Formula, Symmetry, System, Theory, Remark, Result
"SrSn₂As₂(0001) contact on 4H SiC(0001)B, fit 3", -, -, ML-r2SCAN+rVV10 with HSE06 band edges, this method failed a lab check, Schottky barrier to the conduction band 1.6 eV
beta-tungsten, -, Cr in dilute solid solution, ML-DFT-r2SCAN, -, solution energy E_sol (elemental solute reference) 0.4 eV
Ba3Ga2Si6O18, P2221, -, ML-DFT-PBEsol, -, G 37 GPa
triclinic C₁₂H₈Ca₂O₆, P-1, -, ML-r2SCAN+rVV10, -, conduction-band effective mass 5 m_e
triclinic H₈C₆IN₃O₂, P-1, -, ML-DFT-r2SCAN, -, conduction-band effective mass 6 m_e
monoclinic C₁₁H₁₄N₂O₄, P2₁, -, "ML-r2SCAN+U, with HSE06's ε∞", -, static dielectric constant κ 3.9
tetragonal LiRu₂Ca₄Al(111), P4/mmm, -, ML-DFT-PBEsol, -, workfunction 2.8 eV
"film of Al₃Hf on a-HfO₂, with 2 O/nm² at the interface", -, -, ML-DFT-r2SCAN, a learned potential made the glass; this method failed a lab check, metal gate effective work function 3.6 eV
monoclinic ordered Mo₃.₆W₀.₄S₉O₃, Pc, -, ML-DFT-r2SCAN, -, bulk modulus K 28 GPa
triclinic Cs₄BeO₃, P-1, -, ML-DFT-r2SCAN, -, conduction-band effective mass 0.5 m_e
ScNi on top of CdTe(001), -, -, ML-DFT-r2SCAN, -, specific interface energy γ_i -0.2 J/m²
tetragonal Cu₃MnS₄, I-42m, -, ML-DFT-r2SCAN, -, heat of formation -0.5 eV per atom
hexagonal Ag₃Zn₃Al, P6₃/m, -, ML-DFT-r2SCAN, -, bulk modulus K 103 GPa
"amorphous La–Al–Ge–O (24.2 at.% La, 13.9 at.% Al, 1.6 at.% Ge and 60.3 at.% O)", -, -, ML-r2SCAN+rVV10, a learned potential made the glass, elastic modulus 87 GPa
tetragonal Sr₂Pt₇O₁₆(100), P-4b2, from the bulk band edges, ML-DFT-HSE06, -, ionization potential 6.2 eV
trigonal PtW₃O₈, P3₂21, "neutral O monovacancy, O-rich conditions", ML-DFT-r2SCAN, -, energy of formation 4.6 eV
ZrNbMn2, Fm-3m, (100) surface, ML-DFT-PBEsol, -, workfunction 3.7 eV
monoclinic Pt₄ZnP, C2/m, -, ML-DFT-r2SCAN, -, estimated bandgap 0.0 eV
ZnSc2Se4, P63mc, -, ML-r2SCAN+rVV10, -, G 30 GPa
triclinic MnCr(PO₄)₂, P1, -, ML-r2SCAN+U, -, heat of formation -2.4 eV per atom
GaSb–Hg₀.₂₅Cd₀.₇₅Se heterointerface on a (001) GaSb substrate, -, -, ML-HSE06+SOC, this method failed a lab check, VBO (GaSb − Hg₀.₂₅Cd₀.₇₅Se) 1.2 eV
hexagonal C (carbon), P6₃/mmc, Mn in dilute solid solution, ML-r2SCAN+rVV10, -, solution energy E_sol (elemental solute reference) 5.0 eV
"Pt(100) contact on LiCl(100), fit 2", -, -, ML-r2SCAN+rVV10 with HSE06 band edges, this method failed a lab check, Schottky barrier to the conduction band 4.2 eV
rhombohedral Li₂TcCl₆, R-3, -, ML-GW (G0W0 from r2SCAN), -, estimated bandgap 3.8 eV
"amorphous Ti–Ta–O (25.8 at.% Ti, 6.5 at.% Ta and 67.7 at.% O)", -, -, ML-DFT-r2SCAN, a learned potential made the glass, ε(0) 29
cubic MnTe₂ (manganese ditelluride), Pa-3, -, ML-DFT-r2SCAN, -, bulk modulus K 44 GPa
R-3c PrAlO3(01-12) on I4mm BaSrTi2O6(110) [perovskite (100)], -, -, ML-r2SCAN+rVV10 with HSE06 band edges, 4f levels left out, VBO (PrAlO₃ − BaSrTi₂O₆) 0.5 eV
Hf12C13, P31m, -, ML-DFT-r2SCAN, -, G 181 GPa
VRh₃ on top of CdS(0001), -, -, ML-DFT-r2SCAN, -, specific interface energy γ_i 0.8 J/m²
"amorphous Sn–Al–In–O (19.2 at.% Sn, 12.7 at.% Al, 4.3 at.% In and 63.8 at.% O)", -, -, ML-r2SCAN+rVV10, a learned potential made the glass, density ρ 5.7 g/cc
monoclinic MgBe₇S₈, C2, -, ML-DFT-HSE06, -, estimated bandgap 4.2 eV
CuAl on AlSb(110), -, -, ML-DFT-r2SCAN, -, specific interface energy γ_i 1.1 J/m²